| compound | symmetry | case | functional | remark | result |
|---|---|---|---|---|---|
| CsSBr2 | C2 | Ca on Cs's site | an ML model of the study of a defect (r2SCAN+rVV10, against HSE06's band edges, with one trapped carrier's self-interaction removed) | further charges may be stable | defect's formation energy in mid-gap, under the growth that favours it 1.51 eV |
| Ba2NdTaO6 | P21/c | - | ML-r2SCAN meta-GGA | - | hole mass 4.6 m_e |